# ML estimates for known or invented materials (not calculations)

crystal; symmetry; system; theory; isotopically pure lattice thermal conductivity [W/(m K)]
SrCaYBiO₆; P2₁, no. 4; 300 K; ML-r2SCAN; 2.6
calcium aluminum silicon nitride (CaAlSiN₃); P2₁, no. 4; 300 K; ML-r2SCAN; 22